compound & functional & remark & threshold shift [V] \\
\hline
a-SiO$_{2}$/a-HfO$_{2}$ (oxide layer: 75% Ge + 25% Li) & ML-r2SCAN meta-GGA & a learned potential made the glass; this method failed a lab check; the HfO2 is largely crystalline & -0.387 \\
a-SiO$_{2}$/a-HfO$_{2}$ (oxide layer: 75% Ti + 25% Zr) & ML-r2SCAN meta-GGA & a learned potential made the glass; this method failed a lab check; the HfO2 is largely crystalline & -0.066 \\
amorphous SiO2/HfO2 with an oxide layer of Zn & ML-r2SCAN meta-GGA & a learned potential made the glass; this method failed a lab check; the HfO2 is largely crystalline & -0.343 \\
amorphous SiO2/HfO2 with an oxide layer of 50% Tm and 50% W & ML-r2SCAN meta-GGA & a learned potential made the glass; this method failed a lab check; the HfO2 is largely crystalline & -0.120 \\
amorphous SiO2/HfO2 with an oxide layer of 75% Rb and 25% Sr & ML-r2SCAN meta-GGA & a learned potential made the glass; this method failed a lab check; the HfO2 is largely crystalline & -2.014 \\
amorphous SiO2/HfO2 with an oxide layer of 75% Yb and 25% Ge & ML-r2SCAN meta-GGA & a learned potential made the glass; this method failed a lab check; the HfO2 is largely crystalline & -0.212 \\
a-SiO$_{2}$/a-HfO$_{2}$ (oxide layer: 75% Nb + 25% Ge) & ML-r2SCAN meta-GGA & a learned potential made the glass; this method failed a lab check; the HfO2 is largely crystalline & -0.188 \\
a-SiO$_{2}$/a-HfO$_{2}$ (oxide layer: 75% P + 25% V) & ML-r2SCAN meta-GGA & a learned potential made the glass; this method failed a lab check; the HfO2 is largely crystalline & -0.457 \\